Learned estimates of DFT results for possibly hypothetical materials (not first-principles results).

1. (100) Ca12La7B7O32 surface in P2_1/c, No. 14: an ML model of the study of adsorption in HSE06+D4 (starting from r²SCAN's structures) ΔE_ads(OH) at the HSE06-D4 level -1.55 eV
2. (11-21) NiIr2O6 surface in P321, No. 150: ML-RPBE RPBE adsorption energy of H -1.21 eV
3. (010) Ti4MoCo surface in Cmmm, No. 65: an ML model of the study of adsorption in HSE06 (starting from r²SCAN's structures) DFT-HSE06 adsorption energy of atomic sulfur -3.68 eV
4. (0001) AlCu surface in P6_3/mmc, No. 194: ML-RPBE RPBE adsorption energy of H -0.10 eV